Machine-learning estimates, not calculations

Within surrogate r²SCAN, vacancy-assisted diffusion of substitutional P on N sites in GaN (P6$_3$mc) (wurtzite, q = -1) is found to have a migration barrier of 4.28 eV.
Within ML-predicted HSE06, vacancy-assisted diffusion of substitutional Co on Si sites in Si (Fd$\bar{3}$m) (diamond-cubic, q = 0) is found to have a migration barrier of 1.21 eV.
Within ML-estimated HSE06, the B-Li pair (B$_\text{Si}$–Li$_\text{i}$) in sinoite (Si$_2$N$_2$O) (remark: shallow levels aren't counted) is found to have a (0/−2) thermodynamic transition level above the valence band edge of 5.95 eV.
Within ML-r²SCAN, interstitial Ta (Ta$_\text{i}$) diffusion in GaP (F$\bar{4}$3m) (zinc-blende, q = +4) is found to have a migration barrier of 2 eV.
The Ag-Mg pair (Ag$_\text{Zn}$–Mg$_\text{Zn}$) in ZnGaInO$_4$ (P2/m) (atomically ordered alloy) was studied in ML-predicted HSE06, where its E$_{bind}$ (Ag$_\text{Zn}^{+1}$ + Mg$_\text{Zn}^{0}$ -> (Ag$_\text{Zn}$-Mg$_\text{Zn}$)$^{+1}$, positive means attraction) equals 0.03 eV.
Within ML-HSE06, C on O's site next to Mn on Al's site in θ-Al2O3 (C2/m) (remark: shallow levels aren't counted) is found to have a (+1/0) thermodynamic transition level above the valence band edge of 2.68 eV.
Within ML-predicted HSE06, the Se-H pair (Se$_\text{S}$–H$_\text{i}$) in cubic ZnS is found to have an E$_{bind}$ (Se$_\text{S}^{0}$ + H$_\text{i}^{-1}$ -> (Se$_\text{S}$-H$_\text{i}$)$^{-1}$, positive means attraction) of 0.22 eV.
Within ML-predicted HSE06, the Li-Na pair (Li$_\text{Zr}$–Na$_\text{Zr}$) in monoclinic ZrO$_2$ is found to have an E$_{bind}$ (Li$_\text{Zr}^{-1}$ + Na$_\text{Zr}^{-1}$ -> (Li$_\text{Zr}$-Na$_\text{Zr}$)$^{-2}$, positive means attraction) of 1.17 eV.
Within ML-HSE06, N on C's site next to interstitial Fe in C (Fd-3m) (remark: shallow levels aren't counted) is found to have a (0/−1) thermodynamic transition level below the conduction band edge of 0.58 eV.
Within ML-estimated HSE06, the Ge-Lu pair (Ge$_\text{Mg}$–Lu$_\text{Mg}$) in periclase (MgO) (remark: shallow levels aren't counted) is found to have a (+1/−1) thermodynamic transition level above the valence band edge of 5.53 eV.
The As-vacancy pair (As$_\text{O}$–Vac$_\text{Sn}$) in alpha-SnO (P4/nmm) was studied in ML-HSE06, where its E$_{bind}$ (As$_\text{O}^{-1}$ + Vac$_\text{Sn}^{-2}$ + 2 h⁺ -> (As$_\text{O}$-Vac$_\text{Sn}$)$^{-1}$, positive means attraction) equals 1.43 eV.
The Cl-O pair (Cl$_\text{As}$–O$_\text{i}$) in CuAu-I ordered In$_{0.5}$Ga$_{0.5}$As (atomically ordered alloy) was studied in estimated HSE06, where its E$_{bind}$ (neutral defects, positive means attraction) equals 0.51 eV.
Within estimated HSE06, the Mn-Si pair (Mn$_\text{Si}$–Si$_\text{N}$) in beta-Si$_3$N$_4$ (P6$_3$/m) is found to have an E$_{bind}$ (Mn$_\text{Si}^{+1}$ + Si$_\text{N}^{+1}$ -> (Mn$_\text{Si}$-Si$_\text{N}$)$^{+2}$, positive means attraction) of 2.03 eV.
Within ML-HSE06, the Al-vacancy pair (Al$_\text{Si}$–Vac$_\text{Si}$) in quartz (SiO$_2$) (P3$_2$21) is found to have an E$_{bind}$ (neutral defects, positive means attraction) of 1.82 eV.
Within ML-HSE06, La on Hf's site next to W on Hf's site in HfO2 (Pca21) (remark: shallow levels aren't counted) is found to have a (+2/+1) thermodynamic transition level above the valence band edge of 0.45 eV.
Within estimated HSE06, the Ca-S pair (Ca$_\text{In}$–S$_\text{P}$) in zinc-blende InP (F$\bar{4}$3m) is found to have an E$_{bind}$ (Ca$_\text{In}^{-1}$ + S$_\text{P}^{+1}$ -> (Ca$_\text{In}$-S$_\text{P}$)$^{0}$, positive means attraction) of 0.64 eV.
The Be-Cd pair (Be$_\text{Si}$–Cd$_\text{C}$) in beta-SiC was studied in estimated HSE06, where its E$_{bind}$ (Be$_\text{Si}^{-1}$ + Cd$_\text{C}^{+1}$ -> (Be$_\text{Si}$-Cd$_\text{C}$)$^{0}$, positive means attraction) equals 3.29 eV.
Within estimated HSE06, Al on Sn's site next to Sc on Sn's site in rutile SnO2 (P42/mnm) is found to have an E$_{bind}$ (Fermi level in the middle of the gap, positive means attraction) of -0.18 eV.
Within estimated HSE06, the B-La pair (B$_\text{N}$–La$_\text{B}$) in hexagonal BN is found to have an E$_{bind}$ (neutral defects, positive means attraction) of 1.84 eV.
Within ML-HSE06, vanadium at a substitutional site complexed with the F interstitial in diamond-cubic Ge is found to have an E$_{bind}$ (vanadium$_\text{Ge}^{-1}$ + F$_\text{i}^{-1}$ -> (vanadium$_\text{Ge}$-F$_\text{i}$)$^{-2}$, positive means attraction) of 0.17 eV.
Within ML-estimated HSE06, Cu migration by the vacancy mechanism in ZnSe (F-43m) (zinc-blende, on Zn's site, paired with a vacancy of Zn, charge -2) is found to have a migration barrier of 1.32 eV.
Interstitial Y (Y$_\text{i}$) diffusion in ZnO (P6$_3$mc) (wurtzite, q = +3) was studied in ML-predicted r²SCAN, where its migration barrier equals 1.15 eV.
The H-K pair (H$_\text{i}$–K$_\text{i}$) in 2H-WSe$_2$ was studied in estimated HSE06, where its E$_{bind}$ (Fermi level at the conduction band minimum, positive means attraction) equals 0.21 eV.
The W-W pair (W$_\text{Hf}$–W$_\text{Si}$) in zircon-type HfSiO$_4$ was studied in surrogate HSE06 (remark: shallow levels aren't counted), where its (+4/+3) thermodynamic transition level above the valence band edge equals 2.13 eV.
Within ML-predicted HSE06, the C-Li pair (C$_\text{Y}$–Li$_\text{i}$) in cubic Y$_2$O$_3$ (Ia$\bar{3}$) is found to have an E$_{bind}$ (C$_\text{Y}^{-4}$ + Li$_\text{i}^{+1}$ -> (C$_\text{Y}$-Li$_\text{i}$)$^{-3}$, positive means attraction) of 2.57 eV.
Within ML-predicted HSE06, O on N's site next to Sr on Al's site in wurtzite AlN (P63mc) is found to have an E$_{bind}$ (Fermi level at the conduction band minimum, positive means attraction) of 0.68 eV.
Within ML-estimated HSE06, the Cl-Ge pair (Cl$_\text{O}$–Ge$_\text{La}$) in hexagonal La$_2$O$_3$ is found to have an E$_{bind}$ (Cl$_\text{O}^{+1}$ + Ge$_\text{La}^{+1}$ -> (Cl$_\text{O}$-Ge$_\text{La}$)$^{+2}$, positive means attraction) of 0.89 eV.
Within ML-predicted HSE06, the La-Re pair (La$_\text{Zr}$–Re$_\text{Zr}$) in ordered Hf$_{0.5}$Zr$_{0.5}$O$_2$ (Pc) (atomically ordered alloy) is found to have an E$_{bind}$ (neutral defects, positive means attraction) of 3.19 eV.
The Cr-Fe pair (Cr$_\text{i}$–Fe$_\text{i}$) in zinc-blende Si$_{0.5}$Ge$_{0.5}$ (atomically ordered alloy) was studied in ML-predicted HSE06, where its E$_{bind}$ (Fermi level at the conduction band minimum, positive means attraction) equals 0.54 eV.
Within ML-estimated HSE06, Re on Mo's site next to Si on Mo's site in 2H-MoS2 (P63/mmc) (remark: shallow levels aren't counted) is found to have a (0/−1) thermodynamic transition level above the valence band edge of 0.34 eV.
Within surrogate HSE06, the Ge-H pair (Ge$_\text{Si}$–H$_\text{i}$) in ZrSiO$_4$ (I4$_1$/amd) is found to have an E$_{bind}$ (neutral defects, positive means attraction) of 0.76 eV.